Within ML-HSE06 + spin-orbit coupling, In₀.₁₈₇₅Al₀.₆₂₅Ga₀.₁₈₇₅P/In₀.₁₂₅Ga₀.₈₇₅P₀.₇₅Sb₀.₂₅, strained to GaAs (001) (remark: this method failed a lab check) is found to have a valence band offset ΔEv (positive if lower in In₀.₁₂₅Ga₀.₈₇₅P₀.₇₅Sb₀.₂₅) of -0.8 eV. Cs₂LiTmCu₂Cl₈ in Pc, #7 was studied in ML-r2SCAN+D4, where its incompressibility equals 23 GPa. Ga₀.₁₂₅In₀.₈₇₅As/In₀.₂₅Al₀.₇₅As₀.₄₃₇₅Sb₀.₅₆₂₅, strained to In₀.₁₂₅Al₀.₈₇₅Sb (001) was studied in ML-HSE06 + spin-orbit coupling (remark: this method failed a lab check), where its valence band offset ΔEv (positive if lower in In₀.₂₅Al₀.₇₅As₀.₄₃₇₅Sb₀.₅₆₂₅) equals 0.0 eV. AlPaGeO₆ in P3̄1c, #163 was studied in ML-DFT-r2SCAN, where its conduction-band effective mass equals 23 m_e. Within ML-DFT-r2SCAN, Ca₅RhCu₂ in Pbam, #55 is found to have a bare plasma frequency ωpl of 2.7 eV. Within ML-DFT-r2SCAN, Tc in Pt at 600 K is found to have a free energy of solute segregation to grain boundaries of 0.0 eV. CoTe₃ in R3̄, #148 was studied in ML-r2SCAN+rVV10, where its bare plasma frequency ωpl equals 3.0 eV. TiRhPd in Pnma, #62 was studied in ML-r2SCAN, quasi-harmonic to first order, where its r²SCAN orientation-averaged coefficient of linear thermal expansion at 300 K equals 10 ×10⁻⁶ K⁻¹. the FeNb₂O₆ (001) surface in P4₂/mnm, #136 (from the bulk band edges) was studied in ML-r2SCAN+U, where its ionization potential (IP) equals 5.1 eV. Within ML-r2SCAN+rVV10, Rb₂Ag₂SrBr₆ in C2/m, #12 is found to have a predicted band gap of 3.0 eV. Within ML-r2SCAN+rVV10 with HSE06 band edges, V on Al's site in CuCdAlTe3 in Cm (in the growth that favours it most) (remark: further charges may be stable) is found to have an E_form (EF at midgap) of 0.7 eV. The Ge self-interstitial in GeSe in I4/m, #87 was studied in ML-r2SCAN+rVV10 with HSE06 band edges (remark: further charges may be stable), where its charge-state transition level (1+/0) referenced to the VBM equals 0.8 eV. Within ML-r2SCAN with HSE06's shift, titanium lanthanum boron oxide glass (La/(Ti+La+B) = 0.4, B/(Ti+La+B) = 0.06) (remark: a learned potential made the glass; this method failed a lab check) is found to have a predicted Tauc gap of 4.4 eV. Within ML-r2SCAN+rVV10, non-crystalline Te-Sb-Al (26 at.% Sb and 5 at.% Al, balance Te) (remark: a learned potential made the glass) is found to have a formation energy of 0.0 eV atom⁻¹. MoAl₅ on top of c-BN(001) was studied in ML-r2SCAN with HSE06 band edges (remark: this method failed a lab check), where its electron injection barrier equals 2.9 eV. TiFe₂ on top of GaN(101̄0) was studied in ML-DFT-r2SCAN, where its interfacial energy equals 1.9 J/m^2.